According to ML-HSE06 + spin-orbit coupling, Si₁₋ₓGeₓ (x = 0.875)/Si₀.₇₅Ge₀.₁₅₆₂₅Sn₀.₀₉₃₇₅ on a (001) Si substrate (remark: this method failed a lab check) has a VBO (Si₀.₁₂₅Ge₀.₈₇₅ relative to Si₀.₇₅Ge₀.₁₅₆₂₅Sn₀.₀₉₃₇₅) of 0.39 eV.
At the ML-r²SCAN+rVV10 level, a (110)-oriented surface of GdY₂BiO₆ (Cmc2₁) shows a surface energy of 1.00 J/m^2.
At the ML-r²SCAN+D3 level, S₀.₇₆Ga₀.₁₅Si₀.₀₉ glass (remark: a learned potential made the glass) shows an estimated band gap excluding tail states of 1.94 eV.
According to ML-r²SCAN with HSE06's shift, Sb₀.₄₉Se₀.₃₂Al₀.₁₉ glass (remark: a learned potential made the glass; this method failed a lab check) has an estimated optical band gap (Tauc) of 0.67 eV.
At the ML-r2SCAN meta-GGA level, Sr₆In₂₁Ga₂₃Au₈ (Pm) shows an estimated energy band gap of 0.00 eV.
At the ML-r²SCAN+rVV10 level, thulium nitride (100)/LiGa(110), lattice match 2 (remark: this method failed a lab check) shows an interfacial work of separation of 1.06 J/m^2.
According to ML-r²SCAN+rVV10 with HSE06 band edges, a film of vanadium(110) on yttrium disilicate (110) has a Schottky barrier Φn of 1.69 eV.
According to ML-r²SCAN+U, Zn₄TiO₅ (P-6m2) (remark: without LO-TO splitting) has a maximum zone-center phonon frequency (no LO-TO splitting) of 629 1/cm.
According to ML-r2SCAN meta-GGA, LaCoGa₃ (I4mm) has an unscreened plasma frequency of 3.25 eV.
According to ML-r2SCAN meta-GGA, BaSrCa₄Ag₄Sn₄ (Pmmn) has an unscreened plasma frequency of 1.21 eV.
At the ML-r²SCAN+U+rVV10 level, MoSeCl₃ (C2/c) shows a shear modulus of 8.8 GPa.
At the ML-r²SCAN+rVV10 level, potassium chloride (110)/boron arsenate (100) (remark: this method failed a lab check) shows an interfacial work of separation of 0.21 J/m^2.